Machine-learning estimates, not calculations

* cubic Yb(100)/cubic LaPt₂(110) stack: ML-estimated r²SCAN+rVV10 work of separation 2.7 J/m²